* weberite-type Y3TaO7 in C2221: ML-HSE06 estimated band gap with spin-orbit coupling 5.11 eV
* Na2Al2Ag15Ge3P11 in Cc: ML-HSE06 density 5.93 g/cm³
* cubic YMg (100)/fcc Al (111) stack: ML-r2SCAN+rVV10 contact potential -1.10 eV
* AlPaVO6 in P312: ML-r²SCAN distance to the next valence band of its spin 1.411 eV
* FeRuMg in P4/nmm: ML-r²SCAN Curie Weiss temperature 679 K
* Ge(SeO3)2 in Pa-3, Al(Ge), defect formation energy minimized over growth conditions: ML-r2SCAN with HSE06 band edges (remark: further charges may be stable) formation energy with Fermi level at valence band top (charge 0) 1.36 eV
* Pm-3m KMgH3(100) on I4/mmm Sr3Ti2O7(001): ML-r2SCAN+rVV10 with HSE06 band edges conduction offset (film less substrate) 1.15 eV
* TiTaPt in C2/m: ML-r²SCAN unscreened plasma energy of free electrons 4.52 eV